## WMoSe2O2 in #187, O vacancy defect (Vac_O)
ML-HSE results
remark: further charges may be stable
E(0/−1) - E_VBM: 1.1 eV

## monolayer PdSe2 on Mg(10-10)
ML-r2SCAN+rVV10 results
work per unit area to rigidly separate the interface: 2.6 J/m2

## Sc7Ir2Te2 in #44
ML-r²SCAN results
plasma frequency: 1.5 eV

## a-Ta15Ge26Si17Se42
ML-r2SCAN+rVV10 results
remark: a learned potential made the glass
material density: 5.4 g/cm3

## (01-12)-oriented SrCa2V2O8 surface in #148, from the bulk band edges
ML-HSE results
VBM depth below vacuum: 7.7 eV

## a-As46Sb20Se34
ML-r2SCAN+D3 results
remark: a learned potential made the glass
predicted E_gap (excl. tail states): 1.3 eV

## BaPtAu6 in #123
ML-GGA-PBEsol results
shear modulus G: 22 GPa

## (221)-oriented VMo surface in #227
ML-r²SCAN results
surface energy σ: 3.2 J/m2

## SnCuGaF6 in #5
ML-r²SCAN results
m_h*: 21 m₀

## Zn2PdBr6 in #53
ML-optB86b-vdW results
predicted electronic band gap: 1.2 eV

## F in Ag at 650 K
ML-r²SCAN results
ΔG_seg at grain boundaries: -0.6 eV

## Ag8Bi15NbO48 in #149
ML-HSE results
predicted electronic band gap: 0.0 eV

## (001)-oriented Cd7Ga14Ge7SbP3N34 surface in #2
ML-r2SCAN+rVV10 results
VBM depth below vacuum: 4.7 eV

## La3SbPN in #11
ML-HSE results
predicted electronic band gap: 0.1 eV

## Li2Sr5W3O15 in P63mc
ML-r2SCAN+rVV10 results
formation energy from the elements: -2.9 eV atom⁻¹

## LiSn2N3 in #36
ML-r²SCAN results
shear modulus G: 54 GPa

## HfO2 with a Ni3Nb metal gate
ML-r²SCAN results
remark: a learned potential made the glass; this method failed a lab check
effective gate work function φ_m,eff: 4.1 eV

## amorphous Sb38Si22As40
ML-r2SCAN+D3 results
remark: a learned potential made the glass
energy of formation (E_form): 0.0 eV atom⁻¹

## a-As52Se11S37
ML-r2SCAN+D3 results
remark: a learned potential made the glass
predicted E_gap (excl. tail states): 1.8 eV

## a-Ge32Te18Se50
ML-r2SCAN+rVV10 results
remark: a learned potential made the glass
E-modulus: 18 GPa

## Ag2CdSiSe4 in #82
ML-r2SCAN+rVV10 results
remark: without LO-TO splitting
highest optical phonon frequency at Γ: 404 cm^-1

## I4/mmm Ba2ZnN2(110) on Fddd Ag2SeO4(011)
ML-r2SCAN+rVV10 with HSE06 band edges results
valence band discontinuity ΔE_v (positive if higher in the film): 1.6 eV

## RuAl(110)/orthorhombic perovskite-type YAlO3(001)
ML-r2SCAN+rVV10 results
remark: this method failed a lab check
work of separation (WoS): 1.7 J/m2

## Er5Ga3 on AlGaAs2(110)
ML-r2SCAN with HSE06 band edges results
remark: this method failed a lab check; 4f levels left out
n-SBH: 0.6 eV